Output of a DFT surrogate (not simulated directly).

ML-r2SCAN meta-GGA run on a-Ti–B–N (30 at.% Ti, 38 at.% B and 32 at.% N) (remark: a learned potential made the glass) finished: mean bond length ⟨d⟩ = 2.177 angstrom
ML-r2SCAN+rVV10 run on a-B₀.₅₄W₀.₄₆Ox (remark: a learned potential made the glass) finished: mean bond length ⟨d⟩ = 1.687 angstrom
ML-r2SCAN+rVV10 run on a-Al₀.₆₇La₀.₂₇Ti₀.₀₆Ox (remark: a learned potential made the glass) finished: mean bond length ⟨d⟩ = 2.073 angstrom
ML-r2SCAN meta-GGA run on Fe–Y–Si metallic glass (57 at.% Fe, 16 at.% Y and 27 at.% Si) (remark: a learned potential made the glass) finished: mean bond length ⟨d⟩ = 2.738 angstrom
ML-r2SCAN+rVV10 run on a-Si₀.₆₇P₀.₁₉B₀.₁₄Ox (remark: a learned potential made the glass) finished: mean bond length ⟨d⟩ = 1.576 angstrom
ML-r2SCAN meta-GGA run on Ni–Nb–Fe–B metallic glass (51 at.% Ni, 28 at.% Nb, 19 at.% Fe and 2 at.% B) (remark: a learned potential made the glass) finished: mean bond length ⟨d⟩ = 2.629 angstrom
ML-r2SCAN+rVV10 run on a-Al-B-O-N (cation ratio Al:B = 89:11, N/(N+O) = 0.16) (remark: a learned potential made the glass) finished: mean bond length ⟨d⟩ = 1.785 angstrom
ML-r2SCAN+rVV10 run on a-TiInOx (Ti:In = 76:24) (remark: a learned potential made the glass) finished: mean bond length ⟨d⟩ = 2.007 angstrom
ML-r2SCAN+rVV10 run on a-Ge–B–Se–S (42 at.% Ge, 6 at.% B, 35 at.% Se and 17 at.% S) (remark: a learned potential made the glass) finished: mean bond length ⟨d⟩ = 2.384 angstrom
ML-r2SCAN+rVV10 run on amorphous zirconium tin oxide (Sn/(Zr+Sn) = 0.37) (remark: a learned potential made the glass) finished: mean bond length ⟨d⟩ = 2.116 angstrom
ML-r2SCAN+rVV10 run on a-Ge–As–Se–S (15 at.% Ge, 40 at.% As, 40 at.% Se and 5 at.% S) (remark: a learned potential made the glass) finished: mean bond length ⟨d⟩ = 2.423 angstrom
ML-r2SCAN+rVV10 run on a-Si-Mg-O-N (cation ratio Si:Mg = 91:9, N/(N+O) = 0.4) (remark: a learned potential made the glass) finished: mean bond length ⟨d⟩ = 1.718 angstrom
ML-r2SCAN+rVV10 run on a-Mg–Si (13 at.% Mg and 87 at.% Si, density 2.021 g/cm³) (remark: a learned potential made the glass) finished: mean bond length ⟨d⟩ = 2.399 angstrom
ML-r2SCAN+rVV10 run on a-Bi₀.₄₆Nb₀.₃₅Ge₀.₁₅Al₀.₀₄Ox (remark: a learned potential made the glass) finished: mean bond length ⟨d⟩ = 2.109 angstrom
ML-r2SCAN+rVV10 run on amorphous Zn82Sn18 oxide (remark: a learned potential made the glass) finished: mean bond length ⟨d⟩ = 2.006 angstrom
ML-r2SCAN+rVV10 run on amorphous silicon-boron-carbon (37 at.% Si, 49 at.% B and 14 at.% C, density 2.139 g/cm³) (remark: a learned potential made the glass) finished: mean bond length ⟨d⟩ = 1.951 angstrom
ML-r2SCAN+rVV10 run on a-W–Te (19 at.% W and 81 at.% Te) (remark: a learned potential made the glass) finished: mean bond length ⟨d⟩ = 2.716 angstrom
ML-r2SCAN+rVV10 run on a-Ta₀.₇₄Ba₀.₂₆Ox (remark: a learned potential made the glass) finished: mean bond length ⟨d⟩ = 2.260 angstrom
ML-r2SCAN+rVV10 run on amorphous Sn16Nb17Se67 (remark: a learned potential made the glass) finished: mean bond length ⟨d⟩ = 2.569 angstrom
ML-r2SCAN+rVV10 run on amorphous Ge6Te86Se8 (remark: a learned potential made the glass) finished: mean bond length ⟨d⟩ = 2.771 angstrom
ML-r2SCAN+rVV10 run on a-Hf₀.₆₁P₀.₃₉Ox (remark: a learned potential made the glass) finished: mean bond length ⟨d⟩ = 1.938 angstrom
ML-r2SCAN meta-GGA run on amorphous Zr46Ti54 (remark: a learned potential made the glass) finished: mean bond length ⟨d⟩ = 3.044 angstrom
ML-r2SCAN+rVV10 run on a-Bi₀.₅₅Hf₀.₂₂Y₀.₂₃Ox (remark: a learned potential made the glass) finished: mean bond length ⟨d⟩ = 2.236 angstrom
ML-r2SCAN+rVV10 run on amorphous Sr18Ge10Se50Te22 (remark: a learned potential made the glass) finished: mean bond length ⟨d⟩ = 2.640 angstrom
ML-r2SCAN meta-GGA run on Mo–Ti–P metallic glass (35 at.% Mo, 29 at.% Ti and 36 at.% P) (remark: a learned potential made the glass) finished: mean bond length ⟨d⟩ = 2.750 angstrom
ML-r2SCAN+rVV10 run on amorphous As40Ge33Se27 (remark: a learned potential made the glass) finished: mean bond length ⟨d⟩ = 2.462 angstrom
ML-r2SCAN+rVV10 run on amorphous Si45B48C7 at 2.555 g/cm³ (remark: a learned potential made the glass) finished: mean bond length ⟨d⟩ = 1.990 angstrom
ML-r2SCAN+rVV10 run on a-Sb–P–Te–Se (60 at.% Sb, 6 at.% P, 26 at.% Te and 8 at.% Se) (remark: a learned potential made the glass) finished: mean bond length ⟨d⟩ = 2.837 angstrom
ML-r2SCAN+rVV10 run on a-In₀.₆₄Ge₀.₂₅Zn₀.₁₁Ox (remark: a learned potential made the glass) finished: mean bond length ⟨d⟩ = 2.069 angstrom
ML-r2SCAN+rVV10 run on a-Al-Li-Pb-O-N (cation ratio Al:Li:Pb = 47:34:19, N/(N+O) = 0.5) (remark: a learned potential made the glass) finished: mean bond length ⟨d⟩ = 2.055 angstrom
ML-r2SCAN+rVV10 run on amorphous Ta74Ti26 oxide (remark: a learned potential made the glass) finished: mean bond length ⟨d⟩ = 1.949 angstrom
ML-r2SCAN meta-GGA run on Co–Y–Zr–Si metallic glass (52 at.% Co, 25 at.% Y, 18 at.% Zr and 5 at.% Si) (remark: a learned potential made the glass) finished: mean bond length ⟨d⟩ = 2.925 angstrom